All values below are estimates from a machine-learned model of what the named method would give, not calculations or measurements. Some random noise has been added.

Note on the NiAl(110)/molybdenum disilicide-type MoSi2(001) junction incorporating 6.5e14 atoms/cm² of C (remark: this method has passed no lab check, and failed one on pairs that react): interfacial work of separation (both surfaces relaxed, impurity retained by the one that binds it more strongly) with surrogate r2SCAN+rVV10 is 2.87 J/m2.
The surrogate HSE06 functional places the pair binding energy (energy of the isolated neutral defects minus that of the neutral pair) for the 1NN complex of substitutional O on the Te site with Ti at a site normally held by Cd in zinc-blende CdTe at 1.4 eV.
The value we adopt for the surrogate HSE06 pair dissociation energy (energy needed to split the neutral pair into isolated neutral defects) of SiGe, ordered as zinc blende (the real alloy is random) with Li substituting for Si sitting right next to a single Ge vacancy is 2.2 eV.
Surrogate r2SCAN predicts the segregation energy (best interface site versus semiconductor bulk, negative values favour pile-up) for ZrIr3 (relaxed from COD 1523584) on Si(111) with the Ga_Si substitutional defect at the interface (remark: an idealized interface) to be about -0.6 eV.
Entry for Ta2C(01-12) (anti-CdI2 structure) coated with Bi(0001), with a sheet density of 1.3e15 B atoms per cm² at the boundary (remark: this method has passed no lab check, and failed one on pairs that react): surrogate r2SCAN+rVV10 relaxed separation work (lower of the values for leaving the impurity on the film or on the substrate) = 1.2 J/m2.
In this work, the pair binding strength (energy by which the neutral pair lies below its separate neutral constituents) for one H atom in an interstitial position and Br on a host lattice site in adjacent positions in the germanium lattice at the surrogate HSE06 level is 1.9 eV.
The surrogate r2SCAN+rVV10 number for the work of separation (relaxed, with the impurity staying on whichever surface gives the lower energy) of the TiAl(101)-on-CaO(001) (rock salt structure) interface carrying B at a dose of 1.3e15 cm^-2 (remark: this method failed a lab check: a work of adhesion's change between two substrates) is 1.4 J/m2.
What does surrogate HSE06 give for the pair dissociation energy (energy needed to split the neutral pair into isolated neutral defects) of the Te_Ge substitutional defect and Ti on the Ge sublattice side by side in germanium? about 1.68 eV.
Result for Ti at an interstitial site paired with a single Co interstitial at nearest-neighbour distance in ZnO (P63mc) (remark: all defects neutral), surrogate HSE06 level, binding energy: about 1.85 eV.
What does surrogate HSE06 give for the pair binding energy (energy of the isolated neutral defects minus that of the neutral pair) of substitutional Au and the Sb-on-Si substitution side by side in silicon? 0.8 eV.
Next is Ba occupying one Ga site and one Ta atom in an interstitial position in adjacent positions in the wurtzite GaN lattice, where surrogate HSE06 puts the binding energy (drop in energy from two distant neutral defects to one neutral pair) at 3.7 eV.
The surrogate HSE06 value of the neutral complex binding energy for a complex of the Li interstitial and Ag at an interstitial site at nearest-neighbour separation in wurtzite GaN is 1.5 eV.
The relaxed work of separation (cost per unit area of detaching the film, with the impurity on the more favourable face) for a layer of CuAu(101) on a substrate of anti-CdI2-type Ta2C(01-11) with an amount of N equivalent to 0.12 ML sandwiched between them (remark: not checked against measurements), according to surrogate r2SCAN, is 2.12 J/m².
For a system consisting of Cd(0001) bonded to CoSi(110) (FeSi structure) with 3.7e14 atoms/cm² of O in between (remark: this method has passed no lab check, and failed one on pairs that react), the surrogate r2SCAN+rVV10 work of separation (relaxed separated slabs minus the joined interface, per unit area, with the impurity on its preferred side) is 1.2 J/m².
For an interstitial Cu atom immediately neighbouring the Au_Ga substitutional defect in zinc-blende GaAs, the neutral-pair binding energy at the surrogate HSE06 level of theory is 1.13 eV.
The surrogate r2SCAN data give the interfacial segregation energy (energy at the preferred interface site, taking the semiconductor interior as zero) for the Be-on-Si substitution at the SiGe(001) face beneath a layer of Be (remark: an idealized interface) as about -0.7 eV.
